At the ML model of the study of adsorption in HSE06 (starting from r2SCAN+rVV10's structures) level, the (100) face of Bi₁₅Y₂₃Te₅ [No. 44] shows an adsorption energy E_ads of S at the HSE06 level of -3.09 eV. According to ML-HSE06, SrCo2Nb2O8 [I41/acd] has an optical permittivity ε_opt of 3.90. According to ML-r²SCAN, V₂Ni₂O₇ [No. 147] has a CBM effective mass of 7.4 m_0. At the ML-r2SCAN+rVV10 level, Ba2Nb2Ge2N13 [P63/mmc] shows a predicted electronic band gap of 0.00 eV. According to ML-r²SCAN, PuLaLi₂O₆ [No. 143] has a CBM effective mass of 13.2 m_0. At the ML-r²SCAN level, LiV3O6 [P-62c] shows a predicted electronic band gap of 0.00 eV. At the ML-HSE06 with spin–orbit coupling level, the In₀.₆₂₅Al₀.₀₆₂₅Ga₀.₃₁₂₅As/In₀.₃₁₂₅Ga₀.₆₈₇₅As₀.₉₃₇₅P₀.₀₆₂₅ interface, pseudomorphic on GaAs(001) (remark: this method failed a lab check) shows a conduction band discontinuity ΔE_c (positive if higher in In₀.₃₁₂₅Ga₀.₆₈₇₅As₀.₉₃₇₅P₀.₀₆₂₅) of 0.15 eV. At the ML-HSE06 level, La_Zn in AlZn₂LaS₄ [No. 121] (remark: further charges may be stable) shows a charge-state transition level (0/1−) referenced to the VBM of 1.29 eV.